Estimated by a model fitted to DFT

ML-estimated r²SCAN+rVV10 predicts that orthorhombic PtGe2(110) grown on trigonal Ag2F(10-10) has a work of separation of 1.6 J/m². ML-estimated r²SCAN+rVV10 predicts that the Y(0001)/Ni2B(101) interface (remark: this method has passed no lab check, and failed one on pairs that react) has a work of separation of 4.2 J/m². ML-estimated r²SCAN+rVV10 predicts that Pnma MoGe2(001) on Fm-3m K2O(110) (remark: this method failed a lab check: work of separation) has a work of separation of 1.4 J/m². ML-estimated r²SCAN+rVV10 predicts that hexagonal AuSn(10-10) grown on tetragonal SrWO4(101) (remark: this method failed a lab check: work of separation) has a work of separation of 0.5 J/m². ML-estimated r²SCAN+rVV10 gives I-42m Ag2BaGeS4(001) on Fm-3m SrTe(100) a work of separation of 0.7 J/m². ML-estimated r²SCAN+rVV10 gives cubic Co(100) grown on hexagonal LaGa2(10-12) a work of separation of 2.7 J/m². ML-estimated r²SCAN+rVV10 predicts that cubic PrHg(110) grown on tetragonal ZnSiAs2(100) (remark: this method failed a lab check: work of separation) has a work of separation of 1.6 J/m². ML-estimated r²SCAN+rVV10 predicts that cubic Ir(110) grown on tetragonal Y2BiO2(101) has a work of separation of 2.6 J/m².